Machine-learning estimates, not calculations

* cubic NdPt2(100)/tetragonal LiOH(001) interface: ML-predicted r2SCAN+rVV10 (remark: this method failed a lab check: work of separation) work of separation W_sep 0.9 J/m2